# Machine-learning estimates

formula, functional, remark, Schottky barrier to the conduction band [eV]
orthorhombic Ca2SnO4(010) with a rhombohedral PdCoO2(0001) overlayer, ML-r²SCAN+rVV10 with HSE06 band edges, this method failed a lab check, 1.53